{"formula": "monoclinic Ca2PdZrO6", "sg": "P21/c", "case": "(10-1) facet", "xc": "ML-r2SCAN", "E_vac − E_VBM [eV]": 5.65}
{"formula": "cubic Ca3U2PuN6", "sg": "Pm-3m", "xc": "ML-rev-vdW-DF2", "formation energy from the elements [eV/atom]": -1.42}
{"formula": "GaSb", "sg": "P63mc", "case": "interstitial Ga", "xc": "ML-r2SCAN with HSE06 band edges", "remark": "further charges may be stable", "transition level ε(0/1+) measured from the VBM [eV]": 0.73}
{"formula": "largely disordered Pb3Ni gate on a-SiO2", "xc": "ML-r2SCAN", "remark": "a learned potential made the glass; this method failed a lab check", "eWF [eV]": 3.88}